# Neural-network predictions for known or invented materials (not simulated directly)

We ran ML-r²SCAN and r²SCAN+rVV10 on InRh₂S₄Cl (C2/m) and found that its clamped-ion dielectric permittivity ε(∞) is 10.0.
When Sr3VN3 (P63/m) is calculated with ML-r²SCAN, the electronic part of the relative permittivity at the r²SCAN level is 7.00.
We ran ML-r²SCAN on NpSnBi6O14 (R3m) and found that its electronic part of the relative permittivity at the r²SCAN level is 5.72.
We ran ML-HSE06 on Rb₂NaZn₂InTe₅ (P4/mmm) and found that its clamped-ion dielectric permittivity ε(∞) is 5.97.
We ran ML-r²SCAN on KBiP₂S₆ (P2₁) and found that its electronic part of the relative permittivity at the r²SCAN level is 5.48.
We ran ML-r²SCAN on Sr₂HgO₂Br₂ (C2/m) and found that its clamped-ion dielectric permittivity ε(∞) is 3.60.
When Mg₃Zn₃Ir₂Pt₂O₁₄ (Cmcm) is calculated with ML-HSE06, the clamped-ion dielectric permittivity ε(∞) is 5.53.
When Sc₉Os₂Rh₃O₂₆ (Ia3̄) is calculated with ML-r²SCAN, the electronic part of the relative permittivity at the r²SCAN level is 10.1.
When V₂O₅ (Pnma) is calculated with ML-r²SCAN and r²SCAN+rVV10, the clamped-ion dielectric permittivity ε(∞) is 4.80.
When MnRhZrO5 (P21/c) is calculated with ML-r²SCAN and HSE06, the clamped-ion dielectric permittivity ε(∞) is 6.22.
When Ca₃Mg₃TlIn₂Si₃SbAs₂ (P31m) is calculated with ML-r²SCAN, the electronic part of the relative permittivity at the r²SCAN level is 13.2.
We ran ML-HSE06 on Zn₂TiSnO₆ (R3) and found that its clamped-ion dielectric permittivity ε(∞) is 4.52.
When NaSO₂ (P2/c) is calculated with ML-HSE06, the clamped-ion dielectric permittivity ε(∞) is 2.60.
When Zn₄In₅Sb₃S₃I₈ (P6₃/mmc) is calculated with ML-r²SCAN, the electronic part of the relative permittivity at the r²SCAN level is 6.53.
We ran ML-HSE06 on Hf₄TeO₁₀ (P1̄) and found that its clamped-ion dielectric permittivity ε(∞) is 4.45.
When Sr₅Ta₆MnWO₂₄ (P2₁/c) is calculated with ML-HSE06, the clamped-ion dielectric permittivity ε(∞) is 4.25.
When Zr2Be3SnHg3O12 (P-1) is calculated with ML-r²SCAN, the electronic part of the relative permittivity at the r²SCAN level is 4.84.
When ZnCd₂F₆ (P4₂/mnm) is calculated with ML-r²SCAN+U and HSE06, the clamped-ion dielectric permittivity ε(∞) is 2.31.
We ran ML-HSE06 on double perovskite Sr₂FeSbO₆ (P2₁/c) and found that its clamped-ion dielectric permittivity ε(∞) is 4.24.
We ran ML-HSE06 on Sr₁₂Al₄MoP₅W₃N₁₅ (P1) and found that its clamped-ion dielectric permittivity ε(∞) is 5.71.
When Sr₂LuNiO₈ (Amm2) is calculated with ML-r²SCANh, the clamped-ion dielectric permittivity ε(∞) is 4.06.
When Ba₆GaSnBO₁₄ (Pnma) is calculated with ML-r²SCAN and HSE06, the clamped-ion dielectric permittivity ε(∞) is 3.33.
We ran ML-r²SCAN on Zr2FeNiSb2 (R3m) and found that its clamped-ion dielectric permittivity ε(∞) is 19.2.
When Al₃OF₅ (C2/m) is calculated with ML-r²SCAN+U and HSE06, the clamped-ion dielectric permittivity ε(∞) is 2.32.
When Si3SnHgAs6 (I-42d) is calculated with ML-HSEsol, the clamped-ion dielectric permittivity ε(∞) is 13.1.
We ran ML-HSE06 on Y₃(TeO₆)(BO₃) (P6₃) and found that its clamped-ion dielectric permittivity ε(∞) is 3.53.
When Zn₉Ge₃Bi₂O₁₈ (Cc) is calculated with ML-r²SCAN, the electronic part of the relative permittivity at the r²SCAN level is 4.00.
When AcFeO₃ (R3̄c) is calculated with ML-HSE06, the clamped-ion dielectric permittivity ε(∞) is 5.17.
When LaPrY₂In₂Ga₂O₁₂ (P2₁/m) is calculated with ML-HSE06, on the structure from r²SCAN+rVV10, the clamped-ion dielectric permittivity ε(∞) is 4.08.
We ran ML-HSE06 on LiSr₄B₃N₆ (Im3̄m) and found that its clamped-ion dielectric permittivity ε(∞) is 3.79.
When Rb₂NaBO₃ (C2) is calculated with ML-HSE06, the clamped-ion dielectric permittivity ε(∞) is 2.44.
We ran ML-r²SCAN on Li₂Zn₂B₂W₃Se₆S₇ (P2) and found that its electronic part of the relative permittivity at the r²SCAN level is 6.52.